## KBaScWO6 [P4/nmm, tetragonal], nitrogen at the oxygen position
ML-DD-RSH-CAM results
remark: further charges may be stable
(0/−) level's depth below the conduction band minimum: 2.51 eV

## potassium μ-oxo-bis(pentachlororuthenate(IV)) [Pbca, orthorhombic]
ML-HSE06 results
estimated Eg^dir (with SOC): 1.73 eV

## BaPt4B4 [I4/m, tetragonal]
ML-r²SCAN results
stiffness matrix element C11: 220 GPa

## tetragonal CoF2 (100)/tetragonal BaTiO3 (110) interface
ML-r2SCAN+rVV10 with HSE06 band edges results
CBO (CoF2 − BaTiO3): 1.73 eV

## a-In0.43La0.41Zn0.14Ba0.02O1.42
ML-r2SCAN with HSE06's shift results
remark: a learned potential made the glass; this method failed a lab check
refractive index at 633 nm: 2.082

## NaH2SI [Pmma]
ML-r2SCAN+rVV10 results
magnetic moment per atom: 0.000 μB per atom

## La2GeP2O2 [P-4m2, tetragonal]
ML-HSE06 results
refraction index: 2.78

## Sr2(PO4)Br [Pna21, orthorhombic]
ML-r²SCAN results
k²_max (thickness-shear mode): 3.2 %

## CaB2S4 [Cc], interstitial S, in the growth that favours it most
ML-r2SCAN+rVV10 with HSE06 band edges results
remark: further charges may be stable
E_f(q = +1, EF = E_VBM): 0.53 eV

## Mg6PtSn2 [Immm, orthorhombic]
ML-r²SCAN results
interband imaginary permittivity ε″ at 0.75 eV: 43.9

## GaSnTaO6 [P6322]
ML-r2SCAN+SOC results
spin-splitting coefficient αVB: 0.1037 eV Å

## C6H4PbS2(100) surface [P21/c, monoclinic]
ML-r2SCAN+rVV10 results
estimated energy gap at the surface: 1.52 eV